Values estimated by a neural network

We ran ML-HSE06 hybrid DFT on CaS2F10 (space group Cmcm, orthorhombic) and found that its clamped-ion dielectric permittivity ε(∞) is 2.07.